Estimated by a model fitted to DFT

Crystal & Method & Remark & Result \\
\hline
CsPbF$_3$(110) (Pm$\bar{3}$m) grown on ZnCN$_2$(110) (I$\bar{4}$2d) & ML-predicted r²SCAN+rVV10 & - & interface separation energy 0.56 J/m^2 \\
YCu$_5$(0001) (P6/mmm) grown on SrHg(111) (Pm$\bar{3}$m) & ML-predicted r²SCAN+rVV10 & - & interface separation energy 2.02 J/m^2 \\
Nb$_5$Te$_4$(100) (I4/m) grown on Be(10$\bar{1}$0) (P6$_3$/mmc) & ML-predicted r²SCAN+rVV10 & - & interface separation energy 0.71 J/m^2 \\
Cmcm SnSe(010) on Pnma SrH2(011) & ML-predicted r²SCAN+rVV10 & - & interface separation energy 0.59 J/m^2 \\
ZrRh$_3$(110) (Pm$\bar{3}$m) grown on Sr$_2$Ru$_3$O$_{10}$(10$\bar{1}$) (C2/m) & ML-predicted r²SCAN+rVV10 & - & interface separation energy 4.37 J/m^2 \\
CrB(111) (Cmcm) grown on YbPd(111) (Pm$\bar{3}$m) & ML-predicted r²SCAN+rVV10 & - & interface separation energy 2.85 J/m^2 \\
HgPo(110) (Fm$\bar{3}$m) grown on LaAlO$_3$(10$\bar{1}$4) (R$\bar{3}$c) & ML-predicted r²SCAN+rVV10 & this method failed a lab check: work of separation & interface separation energy 0.67 J/m^2 \\
HfGe$_2$(001) (Cmcm) grown on TaN(10$\bar{1}$1) (P$\bar{6}$m2) & ML-predicted r²SCAN+rVV10 & - & interface separation energy 3.45 J/m^2 \\
Fd-3m ZrMo2(100) on Fm-3m ThN(111) & ML-predicted r²SCAN+rVV10 & - & interface separation energy 3.24 J/m^2 \\
Al-terminated Ti$_2$AlC(0001) (211 MAX structure)–Au(001) interface & ML-predicted r²SCAN+rVV10 & this method has passed no lab check, and failed one on pairs that react & work of interfacial separation per unit area 3.14 J/m^2 \\
HfH$_2$(112) (I4/mmm) grown on NbP(103) (I4$_1$md) & ML-predicted r²SCAN+rVV10 & - & interface separation energy 2.61 J/m^2 \\
PdSi(011) (Pnma) grown on LaNbO$_4$(010) (C2/c) & ML-predicted r²SCAN+rVV10 & this method failed a lab check: work of separation & interface separation energy 0.96 J/m^2 \\
Ta$_2$O$_5$(100) (C2/c) grown on CaSnO$_3$(0001) (R$\bar{3}$) & ML-predicted r²SCAN+rVV10 & - & interface separation energy 0.84 J/m^2 \\
NiAs(10$\bar{1}$0) (P6$_3$/mmc) grown on LaSb$_5$O$_{12}$(10$\bar{1}$4) (R$\bar{3}$m) & ML-predicted r²SCAN+rVV10 & this method failed a lab check: work of separation & interface separation energy 1.02 J/m^2 \\
KF(100) (Fm$\bar{3}$m) grown on AlNbO$_4$(001) (C2/m) & ML-predicted r²SCAN+rVV10 & - & interface separation energy 0.55 J/m^2 \\
GaSe(0001) (P$\bar{6}$m2) grown on Bi$_2$Se$_3$(0001) (R$\bar{3}$m) & ML-predicted r²SCAN+rVV10 & - & interface separation energy 0.23 J/m^2 \\